Predictions of a model fitted to DFT for materials that may not exist (not simulated directly):

Calculations on ScRh₃O₆ (Cmmm, no. 65) with ML-DFT-r2SCAN yield an energy of formation of -1.59 eV/atom.
Calculations on Al₈Ga₂SiGeAs₄O₂₅ (Pc, no. 7) with ML-HSE06, on the structure from r2SCAN0 yield an electronic permittivity in HSE06 of 3.14.
With ML-r2SCAN+rVV10 with HSE06 band edges, we obtain for 1L-BiOCl contacted by CoSi₂(111) (remark: this method failed a lab check) an electron barrier of 0.24 eV.
Calculations on a (101̄10)-oriented surface of Y₂Rh₃Ge (R3̄m, no. 166) with ML-DFT-r2SCAN yield a surface energy of 1.60 J/m2.